Machine-learning estimates, not calculations

| compound | space group | system | theory | binding energy (positive if they attract) (between neutral defects) [eV] |
|---|---|---|---|---|
| HfO2 | Pca21 | Cu_Hf-La_Hf pair | estimated HSE06 | 1.35 |